Within ML-r²SCAN+U, Fe(TeO4)F (C2/c, monoclinic) is found to have a TD derived from the average phonon frequency of 696 K.
PdRh2Sn2Ge2 (C2/m) was studied in ML-r2SCAN, where its transverse contraction ratio equals 0.336.
ordered Zn2Ge0.5Si0.5S2 (R3m, rhombohedral) was studied in ML-r2SCAN, where its vibrational free energy at 200 K equals 21.0 meV/atom.
CuSr4O5 (I4/m, tetragonal) was studied in ML-r²SCAN+rVV10, where its E equals 144 GPa.